Machine-learning estimates, not calculations

Calculations on a film of cubic LaZn(100) on cubic GaAs(100) with surrogate r2SCAN+rVV10 (remark: this method failed a lab check: work of separation) yield a work of interfacial separation of 2.35 J/m^2.
With surrogate r2SCAN+rVV10, we obtain for a film of tetragonal TiAlN2(001) [rock salt (100)] on orthorhombic OsP2(101) (remark: this method failed a lab check: work of separation) a work of interfacial separation of 2.61 J/m^2.
With surrogate r2SCAN+rVV10, we obtain for a film of β′-NbRu(101) on trirutile MgTa2O6(100) (remark: this method failed a lab check: work of separation) a work of interfacial separation of 2.56 J/m^2.
With surrogate r2SCAN+rVV10, we obtain for a film of C15 ZrW2(111) on hexagonal GaN(10-10) (remark: this method failed a lab check: work of separation) a work of interfacial separation of 3.39 J/m^2.
Calculations on a film of fcc Cu(111) on paraelectric BaAl2O4(10-10) with surrogate r2SCAN+rVV10 (remark: this method failed a lab check: work of separation) yield a work of interfacial separation of 1.24 J/m^2.
Calculations on Pnma Pd3B(001) on F-43m NbRuSb(110) with surrogate r2SCAN+rVV10 (remark: this method failed a lab check: work of separation) yield a work of interfacial separation of 3 J/m^2.
With surrogate r2SCAN+rVV10, we obtain for Ag(001) on TaN-ended Ta2N(−12−11) (ε-Fe2N structure) (remark: this method has passed no lab check, and failed one on pairs that react) a work of separation (WoS) of 2.68 J/m^2.
Calculations on a film of cubic TmAu(110) on 1T-PtTe2(0001) with surrogate r2SCAN+rVV10 yield a work of interfacial separation of 1.67 J/m^2.
With surrogate r2SCAN+rVV10, we obtain for Cmcm YGe(111) on R-3m GaGeTe(0001) (remark: this method failed a lab check: work of separation) a work of interfacial separation of 0.54 J/m^2.
Calculations on a film of bcc W(110) on orthorhombic KCuO2(110) with surrogate r2SCAN+rVV10 (remark: this method failed a lab check: work of separation) yield a work of interfacial separation of 0.44 J/m^2.
Calculations on a film of tetragonal MoO2(101) on pyroxene-type BiGaO3(001) with surrogate r2SCAN+rVV10 (remark: this method failed a lab check: work of separation) yield a work of interfacial separation of 1.67 J/m^2.
Calculations on Fm-3m Pt(100) on Fd-3m MgCu2(110) with surrogate r2SCAN+rVV10 yield a work of interfacial separation of 4.33 J/m^2.
With surrogate r2SCAN+rVV10, we obtain for P42/mnm FeF2(101) on I41/a BaWO4(101) a work of interfacial separation of 0.65 J/m^2.
Calculations on a film of tetragonal LaCuOSe(101) on rhombohedral RbErS2(10-11) with surrogate r2SCAN+rVV10 yield a work of interfacial separation of 0.84 J/m^2.
Calculations on a film of cubic ScPd3(111) on trigonal MgO2H2(0001) with surrogate r2SCAN+rVV10 (remark: this method failed a lab check: work of separation) yield a work of interfacial separation of 0.97 J/m^2.
With surrogate r2SCAN+rVV10, we obtain for a film of cubic LuNiSb(110) on antiperovskite K3OI(110) a work of interfacial separation of 0.83 J/m^2.
With surrogate r2SCAN+rVV10, we obtain for a film of tetragonal Hf5Te4(100) on cubic Nb3Sn(110) a work of interfacial separation of 2.76 J/m^2.
Calculations on ZnGa2O4(001) covered by Ga(010) with surrogate r2SCAN+rVV10 (remark: this method failed a lab check: a work of adhesion's change between two substrates) yield a work of separation (WoS) of 1.34 J/m^2.
Calculations on PtCoO2(11−20) covered by Re(0001) with surrogate r2SCAN+rVV10 (remark: this method has passed no lab check, and failed one on pairs that react) yield a work of separation (WoS) of 3.16 J/m^2.
Calculations on Fm-3m ScSb(100) on P63/mmc Ta3AlC2(0001) with surrogate r2SCAN+rVV10 yield a work of interfacial separation of 2.72 J/m^2.
Calculations on a film of defect chalcopyrite ZnAl2Se4(100) on rhombohedral NaHoS2(10-14) with surrogate r2SCAN+rVV10 yield a work of interfacial separation of 0.22 J/m^2.
Calculations on a film of bcc Nb(111) on cubic GaP(111)A with surrogate r2SCAN+rVV10 (remark: this method failed a lab check: work of separation) yield a work of interfacial separation of 3.69 J/m^2.
With surrogate r2SCAN+rVV10, we obtain for a film of hexagonal MoC(10-11) on palmierite-type Ba3V2O8(0001) (remark: this method failed a lab check: work of separation) a work of interfacial separation of 0.68 J/m^2.
Calculations on a film of trigonal CaMg2As2(10-11) on orthorhombic LaAsTe(001) with surrogate r2SCAN+rVV10 yield a work of interfacial separation of 0.88 J/m^2.
With surrogate r2SCAN+rVV10, we obtain for a film of D03 Fe3Si(110) on cubic TiN(100) a work of interfacial separation of 2.43 J/m^2.
With surrogate r2SCAN+rVV10, we obtain for a film of cubic NaF(100) on tetragonal LaOCl(001) a work of interfacial separation of 0.24 J/m^2.
With surrogate r2SCAN+rVV10, we obtain for Fm-3m NiSi2(111) on Pm-3m AuZn(111) a work of interfacial separation of 2.07 J/m^2.
Calculations on Mo-terminated MoB2(0001) covered by Au(001) with surrogate r2SCAN+rVV10 (remark: this method has passed no lab check, and failed one on pairs that react) yield a work of separation (WoS) of 3.85 J/m^2.
With surrogate r2SCAN+rVV10, we obtain for a film of α2-Ti3Al(0001) on tetragonal PbTiO3(100) (remark: this method failed a lab check: work of separation) a work of interfacial separation of 2.88 J/m^2.
Calculations on ZnTiO3(0001) covered by La(001) with surrogate r2SCAN+rVV10 (remark: this method failed a lab check: a work of adhesion's change between two substrates) yield a work of separation (WoS) of 2.24 J/m^2.
Calculations on Pbcn FeAl3Si2(001) on P6/mmm NbAu2(11-20) with surrogate r2SCAN+rVV10 yield a work of interfacial separation of 3.35 J/m^2.
With surrogate r2SCAN+rVV10, we obtain for Cmcm NbB(001) on P42/mnm Ti2N(110) a work of interfacial separation of 4.5 J/m^2.